# Values estimated by a neural network for materials that may not exist (not simulated directly)

crystalline Mo3Zr on amorphous ZrO2 with 2 O/nm² between them by ML-DFT-r2SCAN (remark: a learned potential made the glass) → unrelaxed work of separation 3.49 J/m²
Na6Li3Ti6Cr2Ga2Au6 (space group R3, No. 146) by ML-DFT-r2SCAN → energy of formation -0.26 eV per atom
MgSn2Cl6 (space group Pc, No. 7) by ML-r2SCAN+rVV10 → hole mass 2.03 m_e
CoRhTe4 (space group P21/c, No. 14) by ML-DFT-r2SCAN → shear modulus 52 GPa
Sr2Y3Hf4Ag3S16 (space group C2, No. 5) by ML-r2SCAN+rVV10 → mean lattice thermal conductivity with one isotope of each element at 300 K by the Boltzmann equation in r2SCAN 0.96 W/(m K)
Ti6CrBi2 (space group P-62m), (20-21) surface by ML-DFT-r2SCAN → surface energy 1.31 J/m²
Ca5Ge3 on AlN(0001) by ML-r2SCAN with HSE06 band edges (remark: this method failed a lab check) → electron barrier 2.04 eV
Tl2Sn2TaO5 (space group Pc, No. 7), (110) face by ML-DFT-r2SCAN → surface energy 0.33 J/m²
Sn3TiSe8 (space group R-3m, No. 166) by ML-r2SCAN+rVV10 → hole mass 0.63 m_e
amorphous iron-boron (60 at.% Fe and 40 at.% B, 2.564 g/cc) by ML-DFT-r2SCAN (remark: a learned potential made the glass) → static dielectric constant 13.8
SbTa/a-ZrO2, with 4.5 interfacial O atoms per nm² by ML-DFT-r2SCAN (remark: a learned potential made the glass) → unrelaxed work of separation 2.25 J/m²
zirconium(0001)/Pb-terminated lead titanate (100) (tetragonal perovskite structure) stack by ML-r2SCAN+rVV10 (remark: this method failed a lab check) → work of separation 1.80 J/m²